Estimated by a model fitted to DFT

{"compound": "SiGe, ordered as zinc blende (the real alloy is random)", "system": "In on the Ge site next to Ru on the Si site", "method": "surrogate HSE06", "binding energy (positive if they attract) (In_Ge(-1) + Ru_Si(0) → In_Ge–Ru_Si(-1)) [eV]": 0.38}
{"compound": "rhombohedral YOF", "system": "interstitial Mn atoms in the +2 charge state", "method": "ML-predicted HSE06", "migration enthalpy [eV]": 1.92}